Approximate values from a learned model for materials that may not exist:

We ran ML-DFT (r2SCAN) on the (001) facet of PdCa$_2$Ge$_2$ (#12) and found that its surface energy σ is 0.85 J/m^2.